Estimates from a network trained on simulations for materials that may not exist

ML-r²SCAN run on In3RuMg12 [P4/mmm] finished: plasma frequency = 5.17 eV
ML-r2SCAN+U run on Ti3MnSr4O12 [Im-3m] finished: formation energy = -3.27 eV/atom
ML-r²SCAN run on AgCrGe2S6 [C2/c] finished: hole mass = 1.89 m_e
ML-r²SCAN run on ScBeRbSe3 [Cmcm] finished: electronic permittivity by r2SCAN = 5.43
ML-r2SCAN+rVV10 with HSE06 band edges run on strontium orthovanadate (01-15) contacted by LuMg (100), fit 2 (remark: this method failed a lab check) finished: electron barrier = 0.51 eV
ML-r2SCAN, without spin-orbit coupling, over all directions run on Ag2Tl2ZrSe2S2 [P-1] finished: electron effective mass = 0.73 m_e
ML-r2SCAN with HSE06 band edges run on tungsten(VI) oxide [P2_1/c], point defect Cu_{i}, at the allowed chemical potentials that minimize its formation energy (remark: further charges may be stable) finished: formation energy with Fermi level in mid gap = -1.17 eV
ML-r²SCAN run on RuNiV6 [Pm-3] finished: predicted band gap = 0.00 eV
ML-r²SCAN run on Ni6Sc2O9 [P-31c], (2-1-14) surface finished: surface energy = 1.10 J/m2
ML-r²SCAN run on InGaP2 (001) contacted by LaPd3 finished: interface energy = -0.17 J/m²
ML-r2SCAN+rVV10 run on hafnium silicate (101) (zircon type) with a lead (111) overlayer (remark: this method failed a lab check) finished: work of separation = 0.67 J/m²
an ML model of the study of adsorption in HSE06+D4 (starting from r2SCAN+rVV10's structures) run on (100) CdSb2 surface [Pna2_1] finished: adsorption energy of CO by HSE06+D4 = -0.26 eV
ML-r²SCAN run on Pt4PbGe6P6 [R-3] finished: shear modulus = 85 GPa
ML-r²SCAN run on matlockite-type barium hydride bromide finished: electron effective mass = 0.50 m_e
ML-r²SCAN run on C12H8Br2S [R-3] finished: electronic permittivity by r2SCAN = 3.34
ML-r2SCAN with HSE06 band edges run on GeSi3 [P-4m2], point defect Al_{Ge} (remark: further charges may be stable) finished: transition level above valence band (0/-1) = 0.02 eV